# Predictions of a model fitted to DFT for possibly hypothetical materials

BaCd3(CO3)4 in Cm was studied in ML-r2SCAN meta-GGA, where its m_e* along c equals 0.93 mₑ.

PdIr2Se4 in Pnma was studied in ML-r2SCAN shifted to the HSE06 gap, where its refractive index for 589 nm light polarised parallel to the c-axis equals 4.63.